Q: What does ML-HSE06+SOC give for In0.375Al0.0625Ga0.5625As0.25P0.75/AlAs0.875P0.125 on AlAs0.75P0.25(001) (remark: this method failed a lab check)?
A: The CBM of AlAs0.875P0.125 relative to In0.375Al0.0625Ga0.5625As0.25P0.75 is -0.1 eV.

Task: estimate the ML-HSE06+SOC result for the interface of ZnCdSe (Zn content 43.75%) with Cd0.1875Mg0.8125S0.25Se0.75 on Zn0.625Cd0.375Te(001) (remark: this method failed a lab check).
Answer: CBM of Cd0.1875Mg0.8125S0.25Se0.75 relative to Zn0.4375Cd0.5625Se 0.7 eV

Q: What does ML-HSE06+SOC give for the interface of indium phosphide with Hg0.375Cd0.625S0.875Te0.125 on InP(001) (remark: this method failed a lab check)?
A: The CBM of Hg0.375Cd0.625S0.875Te0.125 relative to InP is -0.6 eV.

Task: estimate the ML-HSE06+SOC result for the interface of InGaSb (In content 31.25%) with InAlSb (In content 18.75%) on In0.5625Al0.4375Sb(001) (remark: this method failed a lab check).
Answer: CBM of In0.1875Al0.8125Sb relative to In0.3125Ga0.6875Sb 0.8 eV

Q: What does ML-HSE06+SOC give for the interface of InGaAs (In content 18.75%) with aluminum antimonide on AlAs(001) (remark: this method failed a lab check)?
A: The CBM of AlSb relative to In0.1875Ga0.8125As is 0.2 eV.

Q: What does ML-HSE06+SOC give for the interface of aluminum arsenide with ZnMgSe (Zn content 87.5%) on GaAs(001) (remark: this method failed a lab check)?
A: The CBM of Zn0.875Mg0.125Se relative to AlAs is -0.1 eV.

Task: estimate the ML-HSE06+SOC result for the interface of In0.4375Al0.5Ga0.0625As with InAlP (In content 75%) on GaAs(001) (remark: this method failed a lab check).
Answer: CBM of In0.75Al0.25P relative to In0.4375Al0.5Ga0.0625As 0.1 eV

Q: What does ML-HSE06+SOC give for In0.375Ga0.625As0.4375P0.5625/AlAs0.3125P0.6875 on Ge(110) (remark: this method failed a lab check)?
A: The CBM of AlAs0.3125P0.6875 relative to In0.375Ga0.625As0.4375P0.5625 is -0.1 eV.

Task: estimate the ML-HSE06+SOC result for GaN/In0.25Al0.6875Ga0.0625N on ZnO(10−10) (remark: this method failed a lab check).
Answer: CBM of In0.25Al0.6875Ga0.0625N relative to GaN 0.1 eV

Q: What does ML-HSE06+SOC give for the interface of In0.25Al0.6875Ga0.0625As with germanium on ZnSe0.75Te0.25(110) (remark: this method failed a lab check)?
A: The CBM of Ge relative to In0.25Al0.6875Ga0.0625As is -0.5 eV.

Q: What does ML-HSE06+SOC give for the interface of gallium antimonide with CdS0.25Se0.625Te0.125 on GaSb(001) (remark: this method failed a lab check)?
A: The CBM of CdS0.25Se0.625Te0.125 relative to GaSb is -0.6 eV.

Task: estimate the ML-HSE06+SOC result for Al0.4375Ga0.5625N/In0.25Al0.75N on GaN(0001) (remark: this method failed a lab check).
Answer: CBM of In0.25Al0.75N relative to Al0.4375Ga0.5625N -0.4 eV

Task: estimate the ML-HSE06+SOC result for the interface of In0.75Ga0.25As0.9375Sb0.0625 with In0.875Ga0.125As0.8125Sb0.1875 on GaSb(001) (remark: this method failed a lab check).
Answer: CBM of In0.875Ga0.125As0.8125Sb0.1875 relative to In0.75Ga0.25As0.9375Sb0.0625 0.0 eV

Q: What does ML-HSE06+SOC give for the interface of InGaSb (In content 50%) with indium antimonide on InAs(001) (remark: this method failed a lab check)?
A: The CBM of InSb relative to In0.5Ga0.5Sb is -0.1 eV.

Q: What does ML-HSE06+SOC give for the interface of InGaP (In content 43.75%) with Si0.78125Ge0.09375Sn0.125 on InP(001) (remark: this method failed a lab check)?
A: The CBM of Si0.78125Ge0.09375Sn0.125 relative to In0.4375Ga0.5625P is -0.4 eV.

Task: estimate the ML-HSE06+SOC result for Si0.09375Se0.90625/Zn0.5Cd0.5S0.9375Se0.0625 on GaAs(110) (remark: this method failed a lab check).
Answer: CBM of Zn0.5Cd0.5S0.9375Se0.0625 relative to Si0.09375Se0.90625 0.0 eV